orthorhombic CsCaInO3 (space group Cmcm), Cs vacancy diffusion, ion charge: 1, path: the easiest by ML-r2SCAN on a learned potential's paths -> E_mig 0.69 eV
amorphous As26Ga20Ge27Se27 by ML-r2SCAN+rVV10 (remark: a learned potential made the glass) -> Young's modulus of elasticity 48.9 GPa
trigonal CsNaHfF6 (space group P-31c) by ML-r2SCAN meta-GGA -> estimated electronic band gap 7.61 eV
film of MgSi on ZrO2 by ML-r2SCAN meta-GGA (remark: a learned potential made the glass; this method failed a lab check) -> WF_eff 3.58 eV
β-Al0.5In0.5GaO3/β-AlIn0.5Ga0.5O3 heterostructure, (010) orientation, at the in-plane lattice constant of β-In0.5Ga1.5O3 by an ML model of a dielectric-dependent hybrid + spin-orbit coupling (remark: this method failed a lab check) -> electron barrier from β-Al0.5In0.5GaO3 into β-AlIn0.5Ga0.5O3 0.15 eV
amorphous Ga64Si36 oxide by ML-r2SCAN meta-GGA (remark: a learned potential made the glass) -> static relative permittivity 7.9
trigonal AgScP2S6 (space group P-31c), N_S defect by ML-r2SCAN+rVV10 with HSE06 band edges (remark: further charges may be stable) -> ε(0/-) − E_v 0.69 eV
GeSn (12.5% Sn)/SiGe (75% Ge) heterostructure, (001) orientation, at the in-plane lattice constant of Si0.90625Ge0.09375 by ML-HSE06 + spin-orbit coupling (remark: this method failed a lab check) -> electron barrier from Ge0.875Sn0.125 into Si0.25Ge0.75 0.02 eV
film of Ti3Ir on Al2O3, interfacial oxygen 2 nm⁻² by ML-r2SCAN meta-GGA (remark: a learned potential made the glass) -> W_sep (unrelaxed) 3.36 J/m^2
cubic PdPtGa2 (space group Fm-3m) by ML-r2SCAN meta-GGA -> ΔE_f -0.57 eV atom⁻¹
orthorhombic CsAgH8Cl5F5 (space group Pnma) by ML-r2SCAN meta-GGA (remark: without LO-TO splitting) -> highest Γ-point phonon frequency 3329 cm⁻¹
Cd2MnSnO6 (space group R3), Zn on Sn's site, in the growth that favours it most by ML-r2SCAN with HSE06 band edges (remark: further charges may be stable) -> formation energy (E_F = E_g/2) 2.48 eV
C24H26Cd2N4S10 (space group P-1), (-111) surface, from the bulk band edges by ML-HSE06 hybrid DFT -> ionization potential (IP) 5.97 eV
tetragonal Pd15Se2 (space group P-4m2) by ML-r2SCAN+rVV10 -> Drude plasma frequency 2.81 eV
amorphous Ge45Ga29Se13Te13 by ML-r2SCAN meta-GGA (remark: a learned potential made the glass) -> static relative permittivity 19.3
tetragonal ordered TiNi2Ga0.5In0.5 (space group P4/mmm) by ML-r2SCAN meta-GGA -> Drude plasma frequency 3.96 eV
amorphous Al50Zr38Si12 oxide by ML-r2SCAN+rVV10 (remark: a learned potential made the glass) -> Young's modulus of elasticity 133 GPa
monoclinic Sn3CO4 (space group C2/c) by ML-r2SCAN meta-GGA -> optical dielectric constant calculated with r2SCAN 5.57
monoclinic Cs2PuS3(20-3) (space group P2_1/m), from the bulk band edges by ML-r2SCAN meta-GGA -> ionization potential (IP) 3.86 eV
tetragonal Ca2Pt3AuAl4 (space group P-4m2) by ML-r2SCAN meta-GGA -> Drude plasma frequency 4.87 eV
Nb3Rh on top of Si(100), with segregated Ag by ML-r2SCAN with HSE06 band edges (remark: this method failed a lab check) -> n-type Schottky barrier 0.45 eV
Cu(110)/ML GeSe by ML-r2SCAN+rVV10 with HSE06 band edges (remark: this method failed a lab check) -> n-type Schottky barrier 0.86 eV
monoclinic Mg23PtSe24 (space group Cm) by ML-HSE06 hybrid DFT -> estimated electronic band gap 1.53 eV
monoclinic AgAl5Se8 (space group C2) by ML-r2SCAN+rVV10 -> electron effective mass 0.260 m_0
Cd(0001) on LaGaO3(120) by ML-r2SCAN+rVV10 (remark: this method failed a lab check) -> work of separation W_sep 0.62 J/m^2
VB2 on top of ZnO(0001) by ML-r2SCAN meta-GGA -> interfacial energy per unit area (γ_int) 0.23 J/m^2
orthorhombic Rh6InSr4Sn(001) (space group Immm) by ML-RPBE -> DFT-RPBE OH adsorption energy -0.83 eV
orthorhombic SrCaGaGe (space group Amm2), Ge and Ca on each other's sites, charge: 0 by ML-r2SCAN meta-GGA -> formation energy of a close antisite pair 3.21 eV
GaPSb (62.5% Sb)/InAsP (93.75% P) heterostructure, (001) orientation, at the in-plane lattice constant of GaSb by ML-HSE06 + spin-orbit coupling (remark: this method failed a lab check) -> hole barrier from GaP0.375Sb0.625 into InAs0.0625P0.9375 0.67 eV
SrHfO3/K0.5Na0.5TaO3 heterostructure, (001) orientation, at the in-plane lattice constant of KNbO3 by an ML model of a dielectric-dependent hybrid + spin-orbit coupling (remark: this method failed a lab check) -> electron barrier from SrHfO3 into K0.5Na0.5TaO3 -2.24 eV
trigonal ordered ZrTe0.5S1.5(01-11) (space group P-3m1), from the bulk band edges by ML-r2SCAN+rVV10 -> ionization potential (IP) 5.60 eV
triclinic Cu2PO4 (space group P-1) by ML-PBEsol+U -> ε_∞ 4.99